Within ML-r2SCAN+U, In2CrF6 (space group C2/m) is found to have a bulk modulus of 33.2 GPa.

Within ML-r2SCAN+U, NiGa2SnO6 (space group R3) is found to have a bulk modulus of 206 GPa.

Hf9Ga4Si8Ni12 (space group Immm) was studied in ML-r2SCAN, where its bulk modulus equals 180 GPa.

Within ML-r2SCAN+rVV10, BaBiSe2F (space group P-1) is found to have a bulk modulus of 33.7 GPa.

La2CoRhSi4 (space group Amm2) was studied in ML-r2SCAN, where its bulk modulus equals 113 GPa.

Within ML-r2SCAN+rVV10, IrVSb$_4$Mo$_6$O$_6$F$_{26}$ (space group P1) is found to have a bulk modulus of 30.3 GPa.

Within ML-r2SCAN, SrCaMo2N4 (space group P-6m2) is found to have a bulk modulus of 203 GPa.

Within ML-r2SCAN, Zr3Ni (space group Pm-3m) is found to have a bulk modulus of 110 GPa.